crystal  functional  valence-band edge of In<sub>6</sub>S<sub>7</sub> above that of BaZnO<sub>2</sub> [eV]
In<sub>6</sub>S<sub>7</sub>(100)/BaZnO<sub>2</sub>(10-10) heterojunction  ML-r2SCAN+rVV10 with HSE06 band edges  2.0